Estimates from a network trained on simulations for known or invented materials:

Crystal & Theory & Remark & Mass density [g/cm3] \\
\hline
amorphous silicon barium phosphorus oxide (Si0.58Ba0.29P0.13O1.775) & ML-r2SCAN+rVV10 & a learned potential made the glass & 3.44 \\
amorphous aluminum tellurium zirconium oxide (Al0.67Te0.28Zr0.05O1.665) & ML-r2SCAN+rVV10 & a learned potential made the glass & 4.20 \\
amorphous silicon gallium zirconium oxide (Si0.82Ga0.14Zr0.04O1.93) & ML-r2SCAN+rVV10 & a learned potential made the glass & 2.54 \\
amorphous Al51Se49 & ML-r2SCAN+rVV10 & a learned potential made the glass & 3.65 \\